A fitted model's guesses (not calculations).

| compound | theory | remark | energy of formation ΔE_f [eV/atom] |
|---|---|---|---|
| a-Zr46B20N34 (density 3.372 g/cm³) | ML-r2SCAN+rVV10 | a learned potential made the glass | -0.8 |
| a-(SiO2)0.777(SrO)0.187(Al2O3)0.036 | ML-r2SCAN+rVV10 | a learned potential made the glass | -3.1 |
| a-Ge15Si58Te27 | ML-r2SCAN+rVV10 | a learned potential made the glass | 0.1 |
| amorphous W74In12Ag11Ge3 oxide | ML-r2SCAN+rVV10 | a learned potential made the glass | -2.1 |